| formula | symmetry | case | method | remark | result |
|---|---|---|---|---|---|
| cubic Dy₂O₃(110) on cubic ScN(100) | - | - | ML-r2SCAN+rVV10 with HSE06 band edges | 4f levels left out | VBO (film relative to the substrate) -2.68 eV |
| Y2Ge2O7 | P21/c | Zr on Y's site, in the growth that favours it most | ML-r2SCAN with HSE06 band edges | further charges may be stable | E_form (EF at midgap) -0.10 eV |
| Ge/In₀.₀₆₂₅Al₀.₄₃₇₅Ga₀.₅As heterostructure on a (001) Si substrate | - | - | ML-HSE06 with spin–orbit coupling | this method failed a lab check | VBO (first layer relative to the second layer) 0.83 eV |
| cesium lithium oxide CsLiO | P2₁/c, no. 14 | Ba at the Cs position (BaCs) | an ML model of the study of a defect (r2SCAN, against HSE06's band edges, with one trapped carrier's self-interaction removed) | further charges may be stable | energy of formation of the defect with the Fermi energy at the gap centre, in the growth limit that favours it -0.14 eV |
| lanthanum silver oxide LaAgO₂ | R-3m, no. 166 | - | ML-r2SCANh | - | static dielectric constant κ 11.1 |
| monolayer WSi2N4 on Rh(111) | - | - | ML-r2SCAN+rVV10 with HSE06 band edges | this method failed a lab check | n-type Schottky barrier 1.37 eV |
| K₄TiTl₃Tc₂Br₂Cl₁₇ | C2, no. 5 | at T = 300 K | ML-r2SCAN+rVV10 | - | phonon thermal conductivity of the isotopically pure crystal 0.298 W/m-K |
| AlGaTe₆As₈ | P-3m1, no. 164 | - | ML-r2SCAN | - | formation energy -0.07 eV atom⁻¹ |
| orthorhombic LaAsTe(001) on cubic RbI(100) | - | - | ML-r2SCAN+rVV10 with HSE06 band edges | - | VBO (film relative to the substrate) 2.57 eV |
| yttrium magnesium tin oxide Y₂MgSnO₆ | R3, no. 146 | - | ML-r2SCAN | without LO-TO splitting | maximum zone-center phonon frequency (no LO-TO splitting) 639 1/cm |
| KInSiTe₄ | I222, no. 23 | temperature: 300 | ML-r2SCAN | - | isotopically pure average lattice thermal conductivity at room temperature (r2SCAN, BTE) 0.72 W/m-K |
| KAgSn2Te3 | P63mc | - | ML-r2SCANh | - | static dielectric constant κ 63.3 |
| a-As-S-Au (40 at.% S and 19 at.% Au, balance As) | - | - | ML-r2SCAN+rVV10 | a learned potential made the glass | mass density ρm 5.21 g/cm³ |
| C₂H₁₄N₂O₁₆P₄Fe₂ | P2/c, no. 13 | - | ML-r2SCAN+rVV10 | - | electron effective mass 28 m₀ |
| AgTaO3/K0.5Ag0.5NbO3 on KTaO3(001) | - | - | an ML model of a dielectric-dependent hybrid with spin–orbit coupling | this method failed a lab check | VBO (first layer relative to the second layer) 0.15 eV |
| Fm-3m PbF2(110) on Cmc21 Bi2SiO5(100) | - | - | ML-r2SCAN+rVV10 | this method failed a lab check | work of separation 0.93 J/m2 |
| uranium gallium silicide UGa₂Si₂ | I4/mmm, no. 139 | - | ML-HSE06 | - | estimated band gap Eg 0.00 eV |
| actinium oxide Ac₂O₃ | P-42₁c, no. 114 | vacancy-mediated O self-diffusion, ion charge: -2, path: the easiest | ML-r2SCAN on a learned potential's paths | - | migration barrier Em 0.52 eV |
| F-terminated diamond(111) with a Cr₃Si overlayer | - | - | ML-r2SCAN | - | interfacial energy per unit area (γ_int) -2.75 J/m2 |
| C₁₆H₂₆Cl₄N₂O₈Pt | P-1, no. 2 | - | ML-r2SCAN | - | effective mass of a hole (m*h) 14.0 m₀ |
| Y2NiTiO6 | R3 | - | ML-HSE06 | - | estimated band gap Eg 4.62 eV |
| crystalline AlRu deposited on a-Al₂O₃, with 7 O/nm² at the interface | - | - | ML-r2SCAN | a learned potential made the glass | work of adhesion Wad for rigid separation 2.35 J/m2 |
| Ga₂AsP(001) with an YZn overlayer | - | - | ML-r2SCAN with HSE06 band edges | this method failed a lab check | n-type Schottky barrier 0.71 eV |
| bilayer CoNiS₄ | - | - | ML-r2SCAN+rVV10 | this method failed a lab check | work of separation 0.791 J/m2 |